Approximate values: calculated results with some random noise added.

Result for the SnSe2 monolayer/Cr (110) interface (remark: the sheet didn't stay whole), approximate r2SCAN+rVV10 level, unrelaxed work of separation: 6.09 J/m².
Estimated metastable transition level below conduction band (0/-1) for a vacancy of O next to a vacancy of Ti in rutile TiO2 (P42/mnm) (remark: sensitive to the host's soft mode; the host may rearrange around v_O–v_Ti(0)) (approximate HSE): about 2.28 eV.
At the approximate HSE level, the energy relative to the main interface site (in place of Ga, in the interior of GaN) for interfacial Mg occupying Ga or In lattice sites in the In0.25Ga0.75N/GaN(0001) heterostructure (2D concentration of 2.85×10¹⁴ atoms per cm²) is about 0.1 eV.
Approximate r²SCAN | interfacial In occupying Al or Ga lattice sites in the Al0.5Ga0.5As/GaAs(001) heterostructure (2D concentration of 1.56×10¹⁴ atoms per cm²) | partition energy (inside Al0.5Ga0.5As less inside GaAs) | about -0.11 eV
The approximate HSE transition level above valence band (+2/+1) for N_O-Si_Ga in beta-Ga2O3 is about 1.52 eV.
